Provenance: each value below was estimated by a machine-learned model emulating the named method, and none was calculated or measured. Some random noise has been added.

The pair binding energy (neutral charge states, negative if unbound) that ML-predicted HSE06 assigns to one Bi atom in place of a host W atom next to a vacancy on the Se sublattice in monolayer WSe2 is 1.5 eV.
The ML-predicted HSE06 data give the neutral complex binding energy for a single Pt atom replacing Mo directly beside a single S adatom in monolayer MoS2 as 1.2 eV.
For the product of the Au interstitial falling into a vacant Si site in hafnon, HfSiO4, the neutral-pair binding energy (positive when the pair is more stable than its separate neutral parts) expected from ML-predicted HSE06 is 7.3 eV.
The ML-predicted HSE06 defect-pair binding energy for N substituting for S and the Cd-on-Zn substitution in adjacent positions in the zinc-blende ZnS lattice (remark: all defects neutral) is 1.1 eV.
Here the defect-pair binding energy (all species neutral, positive for attraction) for substitutional Co on the Ti site adjacent to the Hf_i defect in TiO2 (I41/amd) is given by ML-predicted HSE06 as about 4.57 eV.
Checked the ML-predicted HSE06 binding energy (cost of moving the two defects far apart, all species neutral) for a complex of C substituting for As and interstitial Fe at nearest-neighbour separation in zinc-blende AlAs and got about 1.8 eV.
The short answer is that the ML-predicted HSE06 binding energy (cost of moving the two defects far apart, all species neutral) for As substituting for O next to the Ag interstitial in Cu2O is 2.0 eV.
As for Te substituting for O with interstitial Zr as its nearest neighbour in rock-salt MgO, the binding energy (energy released when two neutral defects form a neutral pair) with ML-predicted HSE06 comes out at 1.7 eV.
For the pairwise binding energy of Pd occupying one Si site adjacent to a single Mn interstitial in 3C-SiC (remark: all defects neutral), ML-predicted HSE06 yields 3.4 eV.
System: interstitial Ti and S occupying one O site on neighbouring sites in Cu2O (Pn-3m); functional: ML-predicted HSE06; pair binding energy (energy of the isolated neutral defects minus that of the neutral pair): 0.26 eV.
